# Output of a DFT surrogate for materials that may not exist

ML-r²SCAN gives TiGaIrPt (#25) a predicted band gap of 0.00 eV.

ML-r²SCAN predicts that Sr5Co2N4(100) (#130) (from the bulk band edges) has an ionisation energy of 2.82 eV.